{"compound": "AlN(000-1) with a PtTe2 overlayer", "method": "ML-r2SCAN with HSE06 band edges", "remark": "this method failed a lab check", "Schottky barrier to the conduction band [eV]": 3.4}
{"compound": "diamond(001) with an YPd3 overlayer", "method": "ML-r2SCAN with HSE06 band edges", "remark": "this method failed a lab check", "Schottky barrier to the conduction band [eV]": 4.4}
{"compound": "4H-SiC(0001) with a PdCoO2 overlayer", "method": "ML-r2SCAN with HSE06 band edges", "remark": "this method failed a lab check", "Schottky barrier to the conduction band [eV]": 1.7}
{"compound": "YPt2 on ZnO(000-1)", "method": "ML-r2SCAN with HSE06 band edges", "remark": "this method failed a lab check", "Schottky barrier to the conduction band [eV]": -0.1}
{"compound": "Si(110) with a LaB6 overlayer", "method": "ML-r2SCAN with HSE06 band edges", "remark": "this method failed a lab check", "Schottky barrier to the conduction band [eV]": 0.4}
{"compound": "ZnO(000-1) with a Ti2AlN overlayer", "method": "ML-r2SCAN with HSE06 band edges", "remark": "this method failed a lab check", "Schottky barrier to the conduction band [eV]": -0.2}
{"compound": "O-terminated diamond(110) with an YZn3 overlayer", "method": "ML-r2SCAN with HSE06 band edges", "remark": "this method failed a lab check", "Schottky barrier to the conduction band [eV]": 3.6}
{"compound": "TiSe on GaAs(001)", "method": "ML-r2SCAN with HSE06 band edges", "remark": "this method failed a lab check", "Schottky barrier to the conduction band [eV]": 0.8}
{"compound": "ZnSe(001) with a CuZn overlayer", "method": "ML-r2SCAN with HSE06 band edges", "remark": "this method failed a lab check", "Schottky barrier to the conduction band [eV]": 1.0}
{"compound": "La3S4 on 4H-SiC(0001)", "method": "ML-r2SCAN with HSE06 band edges", "remark": "this method failed a lab check", "Schottky barrier to the conduction band [eV]": 0.6}
{"compound": "AlGaN2(0001) with a ScNi overlayer", "method": "ML-r2SCAN with HSE06 band edges", "remark": "this method failed a lab check", "Schottky barrier to the conduction band [eV]": 1.1}
{"compound": "GaN(10-10) with a Cd overlayer", "method": "ML-r2SCAN with HSE06 band edges", "remark": "this method failed a lab check", "Schottky barrier to the conduction band [eV]": 1.2}
{"compound": "Si(001) with an Y2C overlayer", "method": "ML-r2SCAN with HSE06 band edges", "remark": "this method failed a lab check", "Schottky barrier to the conduction band [eV]": 0.1}
{"compound": "Si(001) with a Nb2Fe overlayer", "method": "ML-r2SCAN with HSE06 band edges", "remark": "this method failed a lab check", "Schottky barrier to the conduction band [eV]": 0.4}
{"compound": "Si(110) with a Nb3Ga overlayer, with interfacial W", "method": "ML-r2SCAN with HSE06 band edges", "remark": "this method failed a lab check", "Schottky barrier to the conduction band [eV]": 0.4}
{"compound": "CdSe(10-10) with a Pt7Cu overlayer", "method": "ML-r2SCAN with HSE06 band edges", "remark": "this method failed a lab check", "Schottky barrier to the conduction band [eV]": 0.1}